Surrogate-model predictions

Cu2O, Ti interstitial, q = +2, cuprite
functional: ML-HSE06
migration enthalpy: 0.73 eV

orthorhombic YF3, Zr_i carrying total charge 0
functional: ML-estimated r2SCAN
diffusion barrier: 1.14 eV

β-Ga2O3, Mo on the Ga sublattice adjacent to Mo occupying one Ga site
functional: ML-HSE06
binding energy (positive if they attract) (Mo_Ga(+1) + Mo_Ga(+1) → Mo_Ga–Mo_Ga(+2)): -0.3 eV

c-Si, Mo occupying one Si site immediately neighbouring one Mg atom in place of a host Si atom
functional: ML-estimated HSE06
binding energy for all-neutral constituents: 2.66 eV

bixbyite In2O3 in Ia-3, Zr-on-In substitution and the P-on-O substitution side by side
functional: ML-HSE06
remark: shallow levels aren't counted
thermodynamic charge transition level (+4/+2) from the valence band: 1.3 eV

m-HfO2, Cu on Hf's site next to N on O's site
functional: estimated HSE06
remark: shallow levels aren't counted
transition level above valence band (+3/+2): 0.95 eV

Si2N2O, interstitial C atom, q = +2, orthorhombic
functional: surrogate r2SCAN
migration barrier: 1.35 eV

garnet Y3Al5O12, interstitial La atoms [+3]
functional: ML-r2SCAN
migration barrier: 1.44 eV

rutile GeO2, Ga_Ge substitutional defect and As occupying one Ge site side by side
functional: surrogate HSE06
neutral binding energy: 3.97 eV

monoclinic ZrO2, vacancy left by a missing Zr atom with Mg on the Zr sublattice as its nearest neighbour
functional: ML-predicted HSE06
binding energy (Fermi level at the host's own trapped hole's level): 0.59 eV

rutile TiO2, diffusing Pt interstitials in charge state +4
functional: estimated r2SCAN
diffusion barrier: 1.8 eV

In0.5Ga0.5As, with In and Ga in alternate (001) planes (the real alloy is mostly random), H_i interstitial beside substitutional Cu on the In sublattice
functional: surrogate HSE06
binding energy at E_F = mid-gap: 1.18 eV

HfZrO4 in Pc, 1NN complex of the Al-on-Zr substitution with In occupying one Hf site, an ordered alloy
functional: ML-predicted HSE06
remark: shallow levels aren't counted
+1/0 level below the conduction band minimum: 5.04 eV

wurtzite BeO, Ge replacing a Be atom next to substitutional Nb on the Be sublattice
functional: ML-estimated HSE06
complex binding energy, Ge_Be(0) + Nb_Be(0) → Ge_Be–Nb_Be(0): 1.18 eV

wurtzite AlN, nearest-neighbor pair of Zn replacing an Al atom and a W atom occupying an Al site
functional: estimated HSE06
reaction energy gain for W_Al(+3) + Zn_Al(-1) → W_Al–Zn_Al(+2): 1.54 eV

wurtzite GaN in P63mc, single Mn atom replacing Ga paired with a single Fe atom replacing Ga at nearest-neighbour distance
functional: ML-estimated HSE06
remark: shallow levels aren't counted
depth of the 0/-1 level below the CBM: 1.61 eV

YOF in R-3m, interstitial Pd atoms carrying total charge 0, rhombohedral
functional: ML-predicted r2SCAN
kinetic barrier to long-range diffusion: 1.3 eV

rock-salt MgO, Fe atom at an interstitial site beside substitutional La on the Mg sublattice
functional: ML-estimated HSE06
charge-conserving binding energy for La_Mg(+1) + Fe_i(0) + 2 e⁻ → La_Mg–Fe_i(-1): 0.45 eV

zinc-blende GaAs in F-43m, Cd on Ga's site next to Te on As's site
functional: ML-HSE06
neutral complex dissociation energy: 1.78 eV

4H-SiC, As on the Si sublattice adjacent to the Cu interstitial
functional: estimated HSE06
remark: shallow levels aren't counted
thermodynamic charge transition level (+1/0) from the valence band: 2.12 eV

alpha-quartz SiO2 in P3221, Sn_Si-C_i pair
functional: ML-estimated HSE06
remark: shallow levels aren't counted
0/-1 charge-state transition energy above the VBM: 5.18 eV

C in Fd-3m, -1 state of Nb on the C site paired with a C vacancy, diamond-cubic
functional: surrogate r2SCAN
hopping barrier for long-range diffusion: 9.27 eV

β-Si3N4, beryllium at a silicon site paired with lutetium at a silicon site
functional: ML-predicted HSE06
remark: shallow levels aren't counted
+1/0 thermodynamic level below the CBM: 5.47 eV

BN in F-43m, Br migration by the vacancy mechanism, zinc-blende, on N's site, paired with a vacancy of N, charge +3
functional: ML-r2SCAN
rate-limiting migration barrier: 7.22 eV

hafnon, HfSiO4, nearest-neighbor pair of a V_Hf vacancy and Ta substituting for Si
functional: ML-HSE06
remark: shallow levels aren't counted
thermodynamic charge transition level (-1/-3) from the valence band: 1.97 eV

bixbyite Sc2O3, complex of Te on the O site and a V_O vacancy
functional: estimated HSE06
remark: shallow levels aren't counted
+1/0 transition level relative to the CBM (downward): 1.39 eV

zinc-blende BAs, +1 state of substitutional Zr on the B sublattice diffusing with a B vacancy
functional: ML-predicted r2SCAN
migration energy: 4.04 eV

zinc-blende ZnSe in F-43m, nearest-neighbour configuration of interstitial Li and substitutional B on the Zn site
functional: estimated HSE06
E_B (neutral): 0.81 eV

wurtzite ZnO, one Sn atom in place of a host Zn atom paired with F at an interstitial site at nearest-neighbour distance
functional: surrogate HSE06
energy lowering upon pairing, Sn_Zn(+2) + F_i(-1) → Sn_Zn–F_i(+1): 1.2 eV

α-germanium, substitutional P paired with a vanadium interstitial
functional: ML-predicted HSE
E_b (energy cost of separating the pair) for (P(Ge)–vanadium(i))^+ formed from P(Ge)^+ + vanadium(i)^0: 0.25 eV

rutile SnO2, Se_O substitution paired with a Be atom at an interstitial site
functional: estimated HSE06
remark: shallow levels aren't counted
+4/+2 level relative to the VBM: 0.45 eV

SnO in P4/nmm, interstitial Br diffusion, tetragonal, charge +1
functional: estimated r2SCAN
migration enthalpy: 0.68 eV